Properties of HoNa3Br6
ML-estimated refractive index: 1.68